Output of a DFT surrogate for materials that may not exist.

formula  symmetry  system  method  remark  (+/0) thermodynamic transition level above the valence band edge [eV]
ordered CaSe0.2Te0.8  C2/m, monoclinic  point defect Ca_i  ML-r2SCAN with HSE06 band edges  further charges may be stable  2.32
Si6Ge3B4N8  P-3m1, trigonal  point defect O_N  ML-DFT-HSE06  further charges may be stable  1.41
As2Te3  C2/m  Ge on As's site  ML-r2SCAN+rVV10 with HSE06 band edges  further charges may be stable  0.32
Ga3K3Cs2S5O9  Cmcm, orthorhombic  point defect O_i  ML-DFT-HSE06  further charges may be stable  0.62
MgBi2O4  P42/mbc  O vacancy  ML-r2SCAN with HSE06 band edges  further charges may be stable  2.33
ZnSnN2 (zinc tin nitride)  I-42d, tetragonal  point defect O_N  ML-DFT-HSE06  further charges may be stable  1.13
ZnMg2Se2S  Cmc21, orthorhombic  point defect Pm_Mg  ML-r2SCAN with HSE06 band edges  further charges may be stable; 4f levels left out  3.28
BiSb3O6  Cm, monoclinic  point defect O_Sb  ML-DFT-HSE06  further charges may be stable  0.95
Ta9Rb2KSe6O36  Cc, monoclinic  point defect O_i  ML-r2SCAN with HSE06 band edges  further charges may be stable  1.55
Mg2BeSn2HgGe2As8  I-4  Mg vacancy  ML-DD-RSH-CAM  further charges may be stable  0.29
AgCsTeSe2  C2/m, monoclinic  point defect Se_Cs  ML-DD-RSH-CAM  further charges may be stable  0.49
In2GeTe  I-42d  interstitial Ge  ML-r2SCAN with HSE06 band edges  further charges may be stable  0.47
C10H12I4N2Pb  P21/c, monoclinic  point defect V_Pb  ML-r2SCAN+rVV10 with HSE06 band edges  further charges may be stable  0.31
Li2CaGeO4  I-42m  Co on Li's site  ML-DFT-HSE06  further charges may be stable  4.24
AgNaAs2  Pna21, orthorhombic  point defect As_i  ML-r2SCAN with HSE06 band edges  further charges may be stable  0.34
MnY4OS6  P63mc, hexagonal  point defect S_Mn  ML-DFT-HSE06  further charges may be stable  0.71
PaMg2Li3Se6  C2/m, monoclinic  point defect Sc_Mg  ML-DFT-HSE06  further charges may be stable  2.09
Al2CTe  P-4m2, tetragonal  point defect Er_Al  ML-DFT-HSE06  further charges may be stable; 4f levels left out  0.30
BeAg4Ge2S7  Cc, monoclinic  point defect V_Ge  ML-r2SCAN with HSE06 band edges  further charges may be stable  0.60
Zn2CdBeP4  P21, monoclinic  point defect Cd_Zn  ML-DFT-HSE06  further charges may be stable  0.01
La3ONS2  C2/m, monoclinic  point defect S_N  ML-r2SCAN with HSE06 band edges  further charges may be stable  2.79
GeS2  I-42d  Cl on S's site  ML-r2SCAN with HSE06 band edges  further charges may be stable  2.09
CuZnO2  R-3m  interstitial Cu  ML-DFT-HSE06  further charges may be stable  2.19
InTaO4 (indium tantalate)  P2/c, monoclinic  point defect Li_i  ML-r2SCAN with HSE06 band edges  further charges may be stable  4.84